Approximate values from a learned model:

Calculations on TlGaAl<sub>2</sub>S<sub>5</sub> (Pna2<sub>1</sub>) with ML-r2SCAN+rVV10 (remark: without LO-TO splitting) yield a highest Γ-point phonon frequency of 516 cm⁻¹.
Calculations on CaScTi<sub>2</sub>N<sub>4</sub> (Imma) with ML-DFT (r2SCAN) yield an estimated band gap E<sub>g</sub> of 0.00 eV.
Calculations on Ti<sub>3</sub>Se<sub>7</sub> (P4/mmm) with ML-r2SCAN+rVV10 yield an estimated band gap E<sub>g</sub> of 0.00 eV.
Calculations on 1L-HfSe<sub>2</sub> in contact with In(001) with ML-r2SCAN+rVV10 yield a work of separation without relaxation of 0.43 J/m^2.
With ML-r2SCAN with hybrid band edges, we obtain for the a-Mg<sub>0.6</sub>Zr<sub>0.4</sub>O<sub>1.4</sub>/1L-WSe<sub>2</sub> insulator-semiconductor interface (remark: a learned potential made the glass; this method failed a lab check) a conduction band offset of Mg<sub>0.6</sub>Zr<sub>0.4</sub>O<sub>1.4</sub> with respect to WSe<sub>2</sub> of 2.22 eV.
Calculations on the Si_Pt + Pt_Si antisite pair in Pt<sub>5</sub>Si<sub>3</sub> (Pbam) (charge: 0) with ML-DFT (r2SCAN) yield a formation energy of a pair of neighbouring anti-site defects of 1.76 eV.
Calculations on GaAlSe<sub>3</sub>(011) (Cc) (from the bulk band edges) with ML-r2SCAN+rVV10 yield an ionization potential of 5.98 eV.
With ML-DFT (r2SCAN), we obtain for VBi<sub>2</sub>PPb<sub>2</sub>O<sub>10</sub>(011) (P2<sub>1</sub>/c) a surface energy of 0.39 J/m^2.